# Predictions of a model fitted to DFT for possibly hypothetical materials

ML-r2SCAN+U and HSE06 predicts that SrCaMnTiO6 (Pma2) has an electronic dielectric constant of 5.8.
ML-r2SCAN predicts that Li5Mg6In5Hg4Te20 (C2) has a high-frequency dielectric constant ε∞ (r2SCAN) of 6.8.